Surrogate-model predictions

When Hf on Ga's site next to a vacancy of Ga in wurtzite GaN in P63mc is calculated with surrogate DFT-HSE06, the complex binding energy (Hf_Ga^{1+} + V_Ga^{0} ⇌ (Hf_Ga–V_Ga)^{1+}, isolated defects minus complex) is 0.41 eV.